Surrogate-model predictions

ML-r2SCAN+rVV10 run on C15 YRh2(110) on a fcc Al(100) substrate finished: ideal work of separation (W_sep) = 4.08 J m⁻²